| formula | symmetry | method | remark | predicted electronic band gap [eV] |
|---|---|---|---|---|
| Cu3MgTe4 | Pm-3m | ML-HSE06 | - | 0.00 |
| Al2CaBr6Cl2 | I-4 | ML-HSE06 | - | 5.89 |
| InNiTe4 | I4cm | ML-HSE06 | - | 0.00 |
| Sc17Ir6SnO36 | P1 | ML-HSE06 | - | 2.25 |
| BPu3Te6 | Pnma | ML-HSE06 | - | 0.66 |
| Cs3Na9Al8F36 | P3m1 | ML-HSE06 | - | 9.18 |
| Ac2NI2Cl | Ibam | ML-HSE06 | - | 3.55 |
| Rb2AuBr7 | I4/mmm | ML-HSE06 | - | 1.68 |
| BaEuPtI | P-6m2 | ML-HSE06 | - | 0.00 |
| C26H20Ta6O12 | P-1 | ML-HSE06 | - | 2.64 |
| Y3TeSe | P21/m | ML-HSE06 | - | 0.00 |
| Gd7Y24VO48 | R-3 | ML-HSE06 | - | 3.34 |
| Na5VO(PO4)2 | Ibam | ML-HSE06 | - | 3.36 |
| H8C9BrN2 | P212121 | ML-G0W0 with spin-orbit coupling | - | 4.96 |
| SrSe | P1 | ML-HSE06 | - | 3.04 |
| Ba2SmMgN3 | P3m1 | ML-HSE06 | 4f levels left out | 1.34 |
| C12H9BrN2O4S | Cc | ML-HSE06 | - | 3.23 |
| AgScThO4 | Pnma | ML-HSE06 | - | 3.74 |
| Ag20HgGeSe6S7 | P-1 | ML-DD-r2SCANH with spin-orbit coupling | - | 1.05 |
| ZrNbMoS5 | P21 | ML-HSE06 | - | 0.16 |
| Ca2HfSe4 | Pbam | ML-HSE06 | - | 1.79 |
| Ba2N2Cu2Ti2O11 | P4/mmm | ML-HSE06 | - | 1.72 |
| Sn3Cu(FC3)(P2C7)·3H2O | P21/m | ML-HSE06 | - | 2.35 |
| KV2Zn7Se10 | P1 | ML-HSE06+D3 | - | 1.03 |